| compound | space group | theory | remark | result |
|---|---|---|---|---|
| tetragonal Tb₂O₂Te(103) grown on tetragonal Ga₂AsP(001) [zincblende (100)] | - | ML-r²SCAN+rVV10 with HSE06 band edges | 4f levels left out | valence offset (film less substrate) -0.41 eV |
| Pt3Tc on amorphous HfO2 with 7 O/nm² between them | - | ML-r²SCAN | a learned potential made the glass | unrelaxed work of separation 2.47 J/m² |
| AlGaGdLaO₆ | P2₁ | ML-HSE06 | - | static dielectric constant 22.4 |
| P63/mmc K3As(10-10) on R-3m RbHoSe2(10-14) | - | ML-r²SCAN+rVV10 with HSE06 band edges | 4f levels left out | valence offset (film less substrate) 1.69 eV |